{"compound": "BaAl2ZrO6", "space_group": "P-1", "method": "ML-r²SCAN", "κ_L,min [W/mK]": 1.17}